Machine-learning estimates, not calculations

Within ML-r2SCAN, Co_Si + V_Si complex in fluorite-type NiSi2 is found to have a kinetic barrier to long-range diffusion of 1.72 eV.

Within ML-HSE06, diffusing N interstitials with charge -1 in InP (F-43m) (zinc-blende) is found to have a migration barrier of 1.71 eV.

Within ML-estimated HSE06, interstitially diffusing Ti, q = +3 in zinc-blende ZnS is found to have a migration barrier of 1.55 eV.

Vacancy-mediated Br diffusion in Ru (P63/mmc) (hcp, on Ru's site, paired with a vacancy of Ru) was studied in ML-r2SCAN, where its hopping barrier for long-range diffusion equals 1.94 eV.

Within ML-r2SCAN, vacancy-assisted P on Rh sites (with V_Rh) in Rh (Fm-3m) (fcc) is found to have a hopping barrier for long-range diffusion of 1.19 eV.

Interstitially diffusing Ru carrying total charge +2 in orthorhombic Si2N2O was studied in surrogate r2SCAN, where its kinetic barrier to long-range diffusion equals 0.97 eV.

Within surrogate HSE06, the +1 state of interstitially diffusing Pd in ZnTe (zinc-blende) is found to have an energy barrier for diffusion (excluding formation) of 0.34 eV.

Within estimated r2SCAN, the Mn interstitial with charge +3 in litharge-type SnO is found to have a long-range migration barrier of 0.7 eV.